To the reader: each result here is what a machine-learned model estimates the named functional would give, not a calculation or measurement. Some random noise has been added.

Surrogate HSE06 puts the binding energy (separated minus paired, all defects neutral) for an extra Cr atom between lattice sites immediately neighbouring a single Ta interstitial in Si (Fd-3m) at 1.0 eV.
For baddeleyite-type ZrO2(-111) coated with Pd(001), with 3.4 atoms/nm² of P at the boundary (remark: this method failed a lab check: a work of adhesion's change between two substrates), we find the surrogate r2SCAN+rVV10 relaxed separation work to be 1.00 J/m².
Surrogate r2SCAN+rVV10 predicts the interfacial work of separation (both surfaces relaxed, impurity retained by the one that binds it more strongly) for the Mo(110)/Pd-ended delafossite-type PdCoO2(0001) junction incorporating 7.3e14 atoms/cm² of Mg (remark: this method has passed no lab check, and failed one on pairs that react) to be 2.57 J/m².
Surrogate HSE06 binding energy (energy released when two neutral defects form a neutral pair) for the Ge_Si substitutional defect and a single W atom replacing Si on neighbouring sites in silicon: 0.18 eV.
System: the interface between Rh(111) and LiF(001) (rock salt structure) containing 8.1e14 atoms/cm² of N (remark: not checked against measurements); functional: surrogate r2SCAN; interfacial work of separation (both surfaces relaxed, impurity retained by the one that binds it more strongly): 0.2 J/m².
Checked the surrogate r2SCAN work of separation after relaxation for a film of CuZn(110) on FeSi-type CoSi(110) with 6.5e14 P atoms per square centimetre at the interface (remark: not checked against measurements) and got 1.3 J/m².
For the neutral complex binding energy for Au on the Ge sublattice paired with interstitial Zr at nearest-neighbour distance in SiGe, ordered as zinc blende (the real alloy is random), the surrogate HSE06 value is 2.00 eV.
Turning to SiGe, ordered as zinc blende (the real alloy is random) with the Mg_Si substitutional defect sitting right next to the H_Ge substitutional defect (remark: all defects neutral), the surrogate HSE06 pairwise binding energy amounts to 2.1 eV.
The work of separation after relaxation obtained with surrogate r2SCAN+rVV10 for B-ended aluminium diboride-type TaB2(0001) covered first with 0.86 ML of H and then with Pb(111) (remark: this method has passed no lab check, and failed one on pairs that react) is 0.7 J/m².
The predicted interfacial segregation energy (energy at the preferred interface site, taking the semiconductor interior as zero) for the Pd interstitial at the interface of Ti (hcp) on Si(110) (remark: an idealized interface), using surrogate r2SCAN, is -2.7 eV.
Going by surrogate r2SCAN, the bulk-to-interface segregation energy for a single Au interstitial at the buried interface of Yb3Ge5-covered Si(111) (remark: an idealized interface) should be -2.04 eV.
System: the interface between TiN(001) and rutile-type TiO2(100) containing 2.5 atoms/nm² of F (remark: not checked against measurements); functional: surrogate r2SCAN; interfacial work of separation: about 0.9 J/m².
Surrogate HSE06 neutral complex binding energy for a single F interstitial with one N atom in place of a host Si atom as its nearest neighbour in SiGe, ordered as zinc blende (the real alloy is random): 1.9 eV.
For a system consisting of Cu(111) on Ga2O3(100) (β-gallia structure) with 1/2 ML of H trapped beneath the film (remark: not checked against measurements), the surrogate r2SCAN work of separation after relaxation is 0.07 J/m².
With surrogate HSE06, the binding energy (energy released when two neutral defects form a neutral pair) for As at a site normally held by W next to one Hf atom in an interstitial position in WSe2 (P63/mmc) is 2.6 eV.
Next is the nearest-neighbour pair of one La atom in place of a host Si atom and a single Ru interstitial in 3C-SiC (remark: all defects neutral), where surrogate HSE06 puts the pair binding energy at 2.6 eV.
